Estimated by a model fitted to DFT

Calculations on the Pt-Cl pair (Pt$_{Si}$–Cl$_{i}$) in diamond cubic Si in Fd-3m with ML-predicted HSE06 yield a binding energy (positive if they attract) (Pt_Si(-1) + Cl_i(0) → Pt_Si–Cl_i(-1)) of 1.37 eV. Calculations on the Re-N pair (Re$_{Si}$–N$_{i}$) in 4H-SiC in P6$_3$mc with estimated HSE06 yield a binding energy (positive if they attract) (Re_Si(-1) + N_i(-1) → Re_Si–N_i(-2)) of 1.15 eV. Calculations on the Na-S pair (Na$_{Zr}$–S$_{O}$) in baddeleyite (ZrO$_2$) with estimated HSE06 yield a binding energy (positive if they attract) (between neutral defects) of 4.4 eV. With ML-predicted HSE06, we obtain for the N-Li pair (N$_{O}$–Li$_{i}$) in rutile GeO$_2$ a binding energy (positive if they attract) (between neutral defects) of 2.21 eV. With estimated HSE06, we obtain for the Te-Zr pair (Te$_{O}$–Zr$_{Al}$) in corundum (Al$_2$O$_3$) a binding energy (positive if they attract) (Te_O(+4) + Zr_Al(+1) → Te_O–Zr_Al(+5)) of -0.88 eV. With ML-estimated HSE06, we obtain for the C-Mg pair (C$_{S}$–Mg$_{Mo}$) in 2H-MoS$_2$ a binding energy (positive if they attract) (C_S(0) + Mg_Mo(0) → C_S–Mg_Mo(0)) of 1.37 eV. Calculations on the C-Mg pair (C$_{N}$–Mg$_{Si}$) in beta-Si$_3$N$_4$ with ML-HSE06 yield a binding energy (positive if they attract) (C_N(+1) + Mg_Si(-1) → C_N–Mg_Si(0)) of 1.28 eV. With surrogate HSE06, we obtain for W on Si's site next to interstitial Si in zinc-blende SiGe in F-43m (an ordered alloy) a binding energy (positive if they attract) (between neutral defects) of 1.25 eV. Calculations on the N-Sc pair (N$_{As}$–Sc$_{Ga}$) in ZB GaAs with estimated HSE06 yield a binding energy (positive if they attract) (N_As(0) + Sc_Ga(0) → N_As–Sc_Ga(0)) of 0.54 eV. Calculations on the F-K pair (F$_{i}$–K$_{i}$) in alpha-quartz SiO$_2$ in P3$_2$21 with ML-estimated HSE06 yield a binding energy (positive if they attract) (F_i(-1) + K_i(-1) → F_i–K_i(-2)) of -0.13 eV. Calculations on In on Hf's site next to P on O's site in HfO2 in Pca21 with ML-predicted HSE06 yield a binding energy (positive if they attract) (In_Hf(-1) + P_O(-1) → In_Hf–P_O(-2)) of 0.15 eV. Calculations on the Br-vacancy pair (Br$_{O}$–Va$_{Zr}$) in ordered Hf$_{0.5}$Zr$_{0.5}$O$_2$ in Pc (an ordered alloy) with surrogate HSE06 yield a binding energy (positive if they attract) (Br_O(+1) + v_Zr(-2) → Br_O–v_Zr(-1)) of 3.12 eV. With ML-predicted HSE06, we obtain for Cu on Ga's site next to Mg on Ga's site in β-Ga2O3 in C2/m a binding energy (positive if they attract) (Fermi level at the host's own trapped hole's level) of 0.36 eV. Calculations on the Ge-Zn pair (Ge$_{Zn}$–Zn$_{i}$) in wurtzite ZnO with ML-HSE06 yield a binding energy (positive if they attract) (between neutral defects) of 1.02 eV. With ML-predicted HSE06, we obtain for Si on F's site next to Y on Ca's site in CaF2 in Fm-3m a binding energy (positive if they attract) (Si_F(+5) + Y_Ca(+1) → Si_F–Y_Ca(+6)) of -1.66 eV. With estimated HSE06, we obtain for Al on Ga's site next to Zr on Ga's site in zinc-blende GaP in F-43m a binding energy (positive if they attract) (Fermi level at mid-gap) of 0.03 eV. With ML-estimated HSE06, we obtain for the Zn-N pair (Zn$_{Ga}$–N$_{i}$) in indium gallium zinc oxide InGaZnO$_4$ in P2/m (an ordered alloy) a binding energy (positive if they attract) (Fermi level at mid-gap) of 1.01 eV. Calculations on the Te-Be pair (Te$_{O}$–Be$_{i}$) in Hf1 O4 Si1 in I4$_1$/amd with ML-estimated HSE06 yield a binding energy (positive if they attract) (Te_O(0) + Be_i(0) → Te_O–Be_i(0)) of 0.91 eV. With estimated HSE06, we obtain for the Si-N pair (Si$_{C}$–N$_{i}$) in cubic diamond (C) a binding energy (positive if they attract) (Si_C(0) + N_i(0) → Si_C–N_i(0)) of 0.29 eV. With ML-HSE06, we obtain for the N-Sn pair (N$_{P}$–Sn$_{In}$) in zinc-blende InP a binding energy (positive if they attract) (between neutral defects) of 0 eV. Calculations on the B-Mo pair (B$_{Al}$–Mo$_{Al}$) in wurtzite AlN in P6$_3$mc with ML-HSE06 yield a binding energy (positive if they attract) (B_Al(0) + Mo_Al(-2) → B_Al–Mo_Al(-2)) of 0.6 eV. Calculations on the B-Ba pair (B$_{In}$–Ba$_{In}$) in bixbyite In$_2$O$_3$ in Ia-3 with ML-predicted HSE06 yield a binding energy (positive if they attract) (between neutral defects) of 1.16 eV. Calculations on the N-Ti pair (N$_{O}$–Ti$_{Y}$) in cubic Y$_2$O$_3$ in Ia-3 with ML-HSE06 yield a binding energy (positive if they attract) (N_O(+1) + Ti_Y(+1) → N_O–Ti_Y(+2)) of 0.83 eV. Calculations on the Mo-Na pair (Mo$_{Ga}$–Na$_{Ga}$) in CuAu-I ordered In$_{0.5}$Ga$_{0.5}$As (an ordered alloy) with ML-estimated HSE06 yield a binding energy (positive if they attract) (between neutral defects) of 0.88 eV. Calculations on Hf on Ga's site next to Li on Ga's site in wurtzite GaN in P63mc with ML-predicted HSE06 yield a binding energy (positive if they attract) (Hf_Ga(+1) + Li_Ga(0) → Hf_Ga–Li_Ga(+1)) of 0.29 eV. With estimated HSE06, we obtain for the Al-F pair (Al$_{Cd}$–F$_{i}$) in zinc-blende CdTe a binding energy (positive if they attract) (Al_Cd(+1) + F_i(-1) → Al_Cd–F_i(0)) of 0.54 eV. With ML-estimated HSE06, we obtain for the As-Fe pair (As$_{Ge}$–Fe$_{i}$) in diamond-cubic Ge a binding energy (positive if they attract) (between neutral defects) of 0.04 eV. With ML-estimated HSE06, we obtain for Al on B's site next to O on N's site in h-BN in P63/mmc a binding energy (positive if they attract) (Fermi level at the valence band's top) of 1.15 eV. Calculations on the Fe-K pair (Fe$_{i}$–K$_{i}$) in romarchite (SnO) with ML-predicted HSE06 yield a binding energy (positive if they attract) (between neutral defects) of 0.15 eV. Calculations on the Sb-Se pair (Sb$_{W}$–Se$_{S}$) in 2H-WS$_2$ in P6$_3$/mmc with ML-HSE06 yield a binding energy (positive if they attract) (between neutral defects) of -0.11 eV. With ML-predicted HSE06, we obtain for the Cu-vacancy pair (Cu$_{Mg}$–Va$_{O}$) in magnesium oxide MgO in Fm-3m a binding energy (positive if they attract) (Cu_Mg(-1) + v_O(+1) → Cu_Mg–v_O(0)) of 1.28 eV. Calculations on the Al-Mg pair (Al$_{Si}$–Mg$_{Si}$) in zircon (ZrSiO$_4$) with ML-estimated HSE06 yield a binding energy (positive if they attract) (Fermi level at mid-gap) of -0.69 eV.